Surrogate-model predictions:

With ML-r2SCAN meta-GGA, we obtain for cubic Ba3Ca3Fe2Ga3In3 (#216) a plasma frequency of 1.68 eV.
Calculations on tetragonal Au3In2Ir2Ti4Zn4 (#83) with ML-r2SCAN meta-GGA yield a plasma frequency of 2.58 eV.
Calculations on LaMg4Ge2 (P42/mnm) with ML-r2SCAN meta-GGA yield a plasma frequency of 3.17 eV.
With ML-r2SCAN meta-GGA, we obtain for Ti2Co2Pd (I4/mmm) a plasma frequency of 3.49 eV.
With ML-r2SCAN meta-GGA, we obtain for monoclinic Nb4Ta4Ti3 (#12) a plasma frequency of 4.15 eV.
Calculations on tetragonal Ga9InSn2 (#123) with ML-r2SCAN meta-GGA yield a plasma frequency of 9.38 eV.
With ML-r2SCAN meta-GGA, we obtain for orthorhombic Ge2IrPt (#31) a plasma frequency of 4.02 eV.
Calculations on Nb3Ru2RhZn3 (P-62m) with ML-r2SCAN meta-GGA yield a plasma frequency of 3.00 eV.
Calculations on orthorhombic CCa2Co2Ge (#71) with ML-r2SCAN meta-GGA yield a plasma frequency of 2.62 eV.
With ML-r2SCAN meta-GGA, we obtain for CaNi2As2 (I4/mmm) a plasma frequency of 4.71 eV.
With ML-r2SCAN meta-GGA, we obtain for cubic Ir3Pt6Rh8Zn5 (#215) a plasma frequency of 4.23 eV.
With ML-r2SCAN meta-GGA, we obtain for La3Zr2Pt3 (P63/mcm) a plasma frequency of 2.60 eV.
Calculations on tetragonal Au2YZr4 (#136) with ML-r2SCAN meta-GGA yield a plasma frequency of 2.46 eV.
Calculations on monoclinic Pt2SbZn4 (#3) with ML-r2SCAN meta-GGA yield a plasma frequency of 4.35 eV.
With ML-r2SCAN meta-GGA, we obtain for monoclinic C3Mn2Pd3V4 (#15) a plasma frequency of 2.31 eV.
With ML-r2SCAN+rVV10, we obtain for trigonal MgSeSn (#156) a plasma frequency of 3.84 eV.